Calculated results with some random noise added

An O interstitial beside an O atom at an interstitial site in alpha-Al2O3 (R-3c) was studied in approximate HSE06, where its energy gain upon O_i(0) + O_i(0) → O_i–O_i(0) equals 0.27 eV.
The nearest-neighbour pair of La occupying one Hf site and Zr substituting for Hf in polar orthorhombic HfO2 (Pca21) was studied in approximate HSE06 (remark: the host may rearrange around La_Hf–Zr_Hf(+2); the host may rearrange around La_Hf(+2)), where its binding energy (positive if they attract) (La_Hf(+2) + Zr_Hf(0) → La_Hf–Zr_Hf(+2)) equals 0.07 eV.